formula  space group  functional  result
Te3Ru2Cu  #123  ML-r2SCAN  imaginary dielectric function ε2 (interband only) at 0.75 eV 17.3
Cd3(CO3)2  #2  ML-r2SCAN shifted to the HSE06 gap  direct optical absorption onset E_onset at 10 μm⁻¹ 5.23 eV
intermetallic CaTa4Ni5  #12  ML-r2SCAN  wavelength of the dip in reflectivity 473 nm
Y2CuSe  Cmcm  ML-r2SCAN  imaginary dielectric function ε2 (interband only) at 5 eV 6.68
SrNi  R-3m  ML-r2SCAN+rVV10  mass per unit volume 4.20 g/cc
LiMg3In5TeS10  #9  ML-r2SCAN  hydrostatic piezoelectric strain coefficient (magnitude) 1.25 pC/N
R-3c LaCuO3(01-12) on Amm2 BaTiO3(010)  -  ML-r2SCAN+rVV10  interfacial dipole energy 0.37 eV
Fr2MnF6  Fm-3m  ML-r2SCAN+U  energy offset ΔE to the next same-spin valence band 0.000 eV